These calculated values have been blurred a little, so none is exact.

The approximate r2SCAN+rVV10 with HSE06 band edges functional places the n-type Schottky barrier for dicobalt boride (101)/hexagonal boron nitride (0001) (remark: this method failed a lab check: a barrier's change between two metals on one substrate) at about 2.5 eV.
System: As for Si in plane 4 (site 1, with 4 Si as neighbours) at a contact of amorphous Ti0.50Si0.50 on Si, sample 11; functional: approximate r2SCAN (VASP, relaxed, k points: 6); energy of segregation from the bulk: about -0.1 eV.
The table lists the approximate HSE06 + spin-orbit coupling conduction-band edge of the second layer above that of the first layer for an InAsP (P fraction 0.75)/indium phosphide heterostructure grown on InP(110) as about 0.02 eV.
The approximate r²SCAN result for the E$_{seg}$,min of Mg-doped Ru at 550 K is about -1.1 eV.
This section concerns Nb$_4$N$_5$(100) deposited on strontium zinc oxide (101) (remark: this method failed a lab check: work of separation), whose W$_{sep}$ in approximate r2SCAN+rVV10 is 1.3 J m⁻².
Density functional theory with approximate r²SCAN puts the energy barrier for migration along [0 1 0] for diffusion of the Al$_{\mathrm{Ga}}$-Vac$_{\mathrm{Ga}}$ complex in β-gallium oxide (C2/m, 3- charge state) (remark: r2SCAN's barrier changed by -0.31 eV from the smaller supercell to the larger, so it may not be converged in the cell's size) at 2.06 eV.
In approximate r²SCAN, the free energy change per solute atom on segregation from the bulk to grain boundaries associated with O-doped Pt at 700 K is -0.4 eV.
[approximate r2SCAN+rVV10] The W$_{sep}$ for Pb(001) on C-ended WC(0001) (tungsten carbide structure) is 2.33 J m⁻².
Approximate HSE | interstitial lithium at the interface of germanium grown on (111)-oriented silicon (1.95 × 10¹⁴ atoms per square centimeter) | E$_{seg}$ (from bulk Ge) | -0.08 eV
The approximate HSE E$_{bind}$ for neutral pair from neutral constituents (positive means attraction) for substitutional Sn paired with substitutional P in C (carbon) (Fd-3m) is about -1.71 eV.
Within approximate r²SCAN, the valence-band edge of Si$_{0.5}$Ge$_{0.5}$ above that of Si for the interface of Si0.5Ge0.5 on Si(001) (remark: the alloy is an ordered stand-in) comes to 0.42 eV.
For the free energy change per solute atom on segregation from the bulk to grain boundaries for Rh solute in hcp Co at 600 K, the approximate r²SCAN value is about 0.03 eV.
The approximate r²SCAN functional places the ΔE vs. main interface site (Al site, AlAs atomic layer 1) for substitutional Fe on the Al or Ga site at the AlAs/GaAs(001) heterointerface (1.56 × 10¹⁴ atoms per square centimeter) at about 0.0 eV.
System: an In vacancy defect paired with a substitutional Al impurity at the Ga site in InGaZnO$_4$ (IGZO) (P2/m, long-range-ordered alloy) (remark: Al_Ga–v_In(-2) can rearrange into a lower defect; Al_Ga–v_In can rearrange into a lower defect); functional: approximate PBE0; ε(−3/−2) − E$_v$: about 1.10 eV.
Going by approximate r2SCAN+rVV10, the unrelaxed work of separation W$_{sep}$ for gallium(II) sulfide monolayer in contact with zirconium silicon selenide should be about 0.07 J m⁻².
For the E$_{bind}$ for E$_F$ at midgap (positive means attraction) of N at an interstitial site paired with substitutional Bi in diamond cubic silicon, approximate HSE yields 0.92 eV.
Q: What is the approximate r²SCAN upper bound on the 3D migration barrier for Co migration by the interstitial mechanism in SiC (P63mc, 4H, charge +1, unpaired electrons: 2)? A: 2.80 eV.
